{"formula": "rhombohedral Cu3Ni3Ti2(10-10)", "sg": "R32, #155", "xc": "ML-BEEF-vdW, on RPBE's structures", "adsorption energy of OH by BEEF-vdW [eV]": -1.68}